Machine-learning estimates for real and hypothetical materials:

When Sr(111) on AlF3(11−20) (rhombohedral trifluoride structure) is calculated with ML-r2SCAN+rVV10 (remark: this method failed a lab check), the separation work is 0.99 J/m^2.